Surrogate-model predictions

formula, functional, remark, work of separation [J/m²]
I4/mcm Nb5Si3(110) on I4/mmm Li2CN2(101), surrogate r2SCAN+rVV10, this method failed a lab check: work of separation, 1.28
kesterite CZTS(100)/trigonal calcium metaantimonate (10-12) stack, surrogate r2SCAN+rVV10, -, 1.08